Within ML-DFT-r2SCAN, Rb3K(SeO3)2 in P-3m1 is found to have a hole mass of 7 m_e. Within ML-r²SCAN+rVV10 with HSE06 band edges, a ZrRu(111)/Si3Ge(210) [diamond structure (310)] stack (remark: this method failed a lab check) is found to have an electron barrier of 0.4 eV. Rh with Sb in solid solution (600 K) was studied in ML-DFT-r2SCAN, where its free energy of segregation to grain boundaries equals -0.7 eV. S on P's site in MoFe2P12 in Pbcn was studied in ML-r²SCAN with HSE06 band edges (remark: further charges may be stable), where its transition level above valence band (+1/0) equals 0.6 eV.